# Estimates from a network trained on simulations for possibly hypothetical materials (not first-principles results)

crystal, theory, remark, valence band step from LaScO₃ to LaSc₀.₂₅In₀.₇₅O₃ [eV]
LaIn₀.₇₅Sc₀.₂₅O₃/LaScO₃ heterojunction on LaSc₀.₂₅In₀.₇₅O₃(001), an ML model of a dielectric-dependent hybrid + SOC, this method failed a lab check, 0.1